Compound & Space group & Method & Electronic DOS at the Fermi energy [per eV per atom] \\
\hline
VPd4Zn5 & P4/mmm & ML-r2SCAN & 0.293 \\
Sc6Pt2Al & Immm & ML-r2SCAN & 0.80 \\
La3BPF3 & P21/m & ML-r2SCAN & 0.195 \\
RuIrSn & Cmcm & ML-r2SCAN & 0.664 \\
VCrRh2 & P4/mmm & ML-r2SCAN & 0.711 \\
Ti3Al11FeTc4Pt2 & P-6m2 & ML-r2SCAN & 0.495 \\
Zr10Zn5Cu3Ni6 & I4/mmm & ML-r2SCAN & 0.539 \\
Sc3SnN & Cmmm & ML-r2SCAN & 0.516 \\
Pd5Au6 & Cmmm & ML-r2SCAN & 0.434 \\
La8CoAgIr2 & Cmmm & ML-r2SCAN & 0.82 \\
Ba2PdAg2 & C2/m & ML-r2SCAN & 0.472 \\
RhZn7 & Fm-3m & ML-r2SCAN & 0.296 \\
CoPt7 & Fm-3m & ML-r2SCAN & 1.13 \\
LaCoRuGa2 & I-4m2 & ML-r2SCAN & 0.360 \\
LaPbCu2V2 & P-3m1 & ML-r2SCAN & 0.560 \\
La4Mn3O10 & Cmce & ML-r2SCAN+U & 0.0688 \\